{"compound": "Sr₁₅LiTe₇N₁₅", "space_group": "P2₁2₁2₁, orthorhombic", "method": "ML-r2SCAN+rVV10", "electron band mass [m_0]": 3.4}
{"compound": "K3Na3ThBe2F14", "space_group": "P-3m1", "method": "ML-r2SCAN meta-GGA", "electron band mass [m_0]": 1.12}
{"compound": "HgY₂CuO₅", "space_group": "Pnma, orthorhombic", "method": "ML-r2SCAN meta-GGA", "electron band mass [m_0]": 4.4}
{"compound": "Ca(N3)2", "space_group": "Fddd", "method": "ML-r2SCAN meta-GGA", "electron band mass [m_0]": 1.07}
{"compound": "K₂S₂O₃·H₂O", "space_group": "C2/m, monoclinic", "method": "ML-r2SCAN meta-GGA", "electron band mass [m_0]": 1.48}
{"compound": "Na₂SrSe₂", "space_group": "Cmc2₁, orthorhombic", "method": "ML-r2SCAN meta-GGA", "electron band mass [m_0]": 0.28}
{"compound": "sodium hydrosulfide", "space_group": "P4/nmm, tetragonal", "method": "ML-r2SCAN+rVV10", "electron band mass [m_0]": 0.41}
{"compound": "K₇O₂BrCl₂", "space_group": "I4/mmm, tetragonal", "method": "ML-r2SCAN+rVV10", "electron band mass [m_0]": 0.47}